formula & symmetry & system & theory & Tr(κ$_{L}$)/3 of the isotopically pure material at 300 K (BTE, r2SCAN functional) [W m-1 K-1] \\
\hline
ZnCa$_{3}$K$_{4}$As$_{4}$ & P$\bar{4}$2m, tetragonal & temperature: 300 & ML-r²SCAN & 1.3 \\